formula  symmetry  functional  calculated density [g/cm^3]
Zn₂₆SrS₂₇  F4̄3m  ML-r2SCANh  4.06
V₂PaBa₃O₉  Cm  ML-r2SCAN+U+rVV10  6.96
La3Dy2Nb5Ge5Se25  C2  ML-r2SCAN+rVV10  5.90
CeBa₃Se₇  Imm2  ML-r2SCAN+rVV10  5.35
GaTcRu  Imma  ML-DFT (r2SCAN)  10.7
Cs2Sb3GaTe4  Ibam  ML-r2SCAN+rVV10  5.17
Ru₂Pd₂₅Cu₂Zn₄  F222  ML-DFT (r2SCAN)  11.4
In₂MgBa₂P₄  C2/m  ML-r2SCAN+rVV10  4.70